{"formula": "a-Sn–As–Te (20 at.% Sn, 10 at.% As and 70 at.% Te)", "xc": "ML-r2SCAN with HSE06's shift", "remark": "a learned potential made the glass; this method failed a lab check", "predicted Tauc band gap [eV]": 0.32}
{"formula": "a-Nb₀.₄Hf₀.₃₆Al₀.₂₄O₂.₀₈", "xc": "ML-r2SCAN with HSE06's shift", "remark": "a learned potential made the glass; this method failed a lab check", "predicted Tauc band gap [eV]": 4.35}
{"formula": "a-Si₀.₅Ti₀.₃₁Na₀.₁₉O₁.₇₁₅", "xc": "ML-r2SCAN with HSE06's shift", "remark": "a learned potential made the glass; this method failed a lab check", "predicted Tauc band gap [eV]": 4.60}
{"formula": "a-Al₀.₆₈Nb₀.₃₂O₁.₈₂", "xc": "ML-r2SCAN with HSE06's shift", "remark": "a learned potential made the glass; this method failed a lab check", "predicted Tauc band gap [eV]": 4.40}
{"formula": "amorphous La95Ba5 oxide", "xc": "ML-r2SCAN with HSE06's shift", "remark": "a learned potential made the glass; this method failed a lab check", "predicted Tauc band gap [eV]": 4.79}
{"formula": "a-Zr₀.₃₇Hf₀.₂₉Ta₀.₂₇Si₀.₀₇O₂.₁₃₅", "xc": "ML-r2SCAN with HSE06's shift", "remark": "a learned potential made the glass; this method failed a lab check", "predicted Tauc band gap [eV]": 4.95}
{"formula": "amorphous Fe59W16B14Sr11 oxide", "xc": "ML-r2SCAN with HSE06's shift", "remark": "a learned potential made the glass; this method failed a lab check", "predicted Tauc band gap [eV]": 4.05}
{"formula": "a-B₀.₄Te₀.₃₂Se₀.₂₈", "xc": "ML-r2SCAN with HSE06's shift", "remark": "a learned potential made the glass; this method failed a lab check", "predicted Tauc band gap [eV]": 1.57}